| crystal | space group | method | mean electron mass [m_e] |
|---|---|---|---|
| LaO₂Pd | P2/c | ML-r2SCAN+U | 1.1 |